Machine-learning estimates, not calculations

| formula | space group | system | method | result |
|---|---|---|---|---|
| anatase TiO2 | - | interstitial Te atoms carrying total charge +2 | ML-r2SCAN | migration enthalpy 1.12 eV |
| HfO2 | P21/c | interstitial nitrogen diffusion, monoclinic, charge -3 | estimated r2SCAN | kinetic barrier to long-range diffusion 2.35 eV |
| SiC | - | vacancy-mediated Sn_Si (V_Si partner) in charge state +1, 4H | estimated HSE06 | hopping barrier for long-range diffusion 7.08 eV |